monoclinic LaLiAs2O7 [C2]; ML-r2SCAN meta-GGA (remark: without LO-TO splitting); maximum zone-center phonon frequency (no LO-TO splitting) 897 cm-1
monoclinic RbSbS2 [P2_1]; ML-r2SCAN meta-GGA (remark: without LO-TO splitting); maximum zone-center phonon frequency (no LO-TO splitting) 355 cm-1
orthorhombic SiGeSe2O8 [P2_12_12_1]; ML-r2SCAN+rVV10 (remark: without LO-TO splitting); maximum zone-center phonon frequency (no LO-TO splitting) 1042 cm-1
monoclinic CoPrSi2 [P2_1/m]; ML-r2SCAN meta-GGA (remark: without LO-TO splitting); maximum zone-center phonon frequency (no LO-TO splitting) 407 cm-1
cubic Na4SeO [Pn-3m]; ML-r2SCAN meta-GGA (remark: without LO-TO splitting); maximum zone-center phonon frequency (no LO-TO splitting) 371 cm-1
Na9Ga2BO9 [P21]; ML-r2SCAN meta-GGA (remark: without LO-TO splitting); maximum zone-center phonon frequency (no LO-TO splitting) 997 cm-1
trigonal GaSc2N3 [P-3m1]; ML-r2SCAN meta-GGA (remark: without LO-TO splitting); maximum zone-center phonon frequency (no LO-TO splitting) 653 cm-1
monoclinic Sc4Li3Sr2P3O17 [P2_1/c]; ML-r2SCAN meta-GGA (remark: without LO-TO splitting); maximum zone-center phonon frequency (no LO-TO splitting) 1080 cm-1
orthorhombic Hf2LaLiN4 [Cmcm]; ML-r2SCAN meta-GGA (remark: without LO-TO splitting); maximum zone-center phonon frequency (no LO-TO splitting) 790 cm-1
monoclinic Mo2MnMgLa6Li2O18 [P2_1/c]; ML-r2SCAN meta-GGA (remark: without LO-TO splitting); maximum zone-center phonon frequency (no LO-TO splitting) 742 cm-1
hexagonal Mo3BeO7 [P6_3]; ML-HSE06 hybrid DFT (remark: without LO-TO splitting); maximum zone-center phonon frequency (no LO-TO splitting) 894 cm-1
cubic Mg3As2 [F-43m]; ML-r2SCAN+rVV10 (remark: without LO-TO splitting); maximum zone-center phonon frequency (no LO-TO splitting) 306 cm-1
orthorhombic Ti5Zr5Mg4Se24 [Fdd2]; ML-r2SCAN meta-GGA (remark: without LO-TO splitting); maximum zone-center phonon frequency (no LO-TO splitting) 320 cm-1
monoclinic AlScZrO5 [C2/c]; ML-r2SCAN meta-GGA (remark: without LO-TO splitting); maximum zone-center phonon frequency (no LO-TO splitting) 839 cm-1
Na3AgBe2F8 [C2/c]; ML-GGA-PBEsol (remark: without LO-TO splitting); maximum zone-center phonon frequency (no LO-TO splitting) 844 cm-1
trigonal Be2TlK3F8 [P-3m1]; ML-r2SCAN0 (remark: without LO-TO splitting); maximum zone-center phonon frequency (no LO-TO splitting) 893 cm-1
YNi3 [Pm-3m]; ML-r2SCAN meta-GGA (remark: without LO-TO splitting); maximum zone-center phonon frequency (no LO-TO splitting) 226 cm-1
NdScGe [I4/mmm]; ML-r2SCAN meta-GGA (remark: without LO-TO splitting); maximum zone-center phonon frequency (no LO-TO splitting) 235 cm-1
monoclinic La2AsNbS6 [P2_1/c]; ML-r2SCAN meta-GGA (remark: without LO-TO splitting); maximum zone-center phonon frequency (no LO-TO splitting) 364 cm-1
LaGaO3 [I4/mcm]; ML-r2SCAN meta-GGA (remark: without LO-TO splitting); maximum zone-center phonon frequency (no LO-TO splitting) 721 cm-1
K7Nb4SbTe3Se12 [P3m1]; ML-r2SCAN+rVV10 (remark: without LO-TO splitting); maximum zone-center phonon frequency (no LO-TO splitting) 321 cm-1
triclinic WReZn3S2ClO15 [P-1]; ML-r2SCAN meta-GGA (remark: without LO-TO splitting); maximum zone-center phonon frequency (no LO-TO splitting) 1212 cm-1
hexagonal HfCaSb2O6 [P6_3mc]; ML-r2SCANh (remark: without LO-TO splitting); maximum zone-center phonon frequency (no LO-TO splitting) 807 cm-1
trigonal B22As3Te4 [P-3m1]; ML-r2SCAN meta-GGA (remark: without LO-TO splitting); maximum zone-center phonon frequency (no LO-TO splitting) 1135 cm-1
cubic HfLa12O20 [I23]; ML-r2SCANh (remark: without LO-TO splitting); maximum zone-center phonon frequency (no LO-TO splitting) 621 cm-1
orthorhombic ZnGeF4 [Cmce]; ML-r2SCAN meta-GGA (remark: without LO-TO splitting); maximum zone-center phonon frequency (no LO-TO splitting) 538 cm-1
triclinic V2TiO5 [P-1]; ML-r2SCAN+U (remark: without LO-TO splitting); maximum zone-center phonon frequency (no LO-TO splitting) 741 cm-1
tetragonal Au2Ba5O8 [I4/mmm]; ML-r2SCAN+U (remark: without LO-TO splitting); maximum zone-center phonon frequency (no LO-TO splitting) 570 cm-1
rhombohedral TiCoTe3 [R-3]; ML-r2SCAN meta-GGA (remark: without LO-TO splitting); maximum zone-center phonon frequency (no LO-TO splitting) 249 cm-1
CoSnF6 [P2]; ML-PBEsol+U (remark: without LO-TO splitting); maximum zone-center phonon frequency (no LO-TO splitting) 606 cm-1
monoclinic Ta3Lu9LiO20 [Cc]; ML-r2SCAN meta-GGA (remark: without LO-TO splitting); maximum zone-center phonon frequency (no LO-TO splitting) 759 cm-1
cubic SiSTe [P2_13]; ML-r2SCAN+U (remark: without LO-TO splitting); maximum zone-center phonon frequency (no LO-TO splitting) 522 cm-1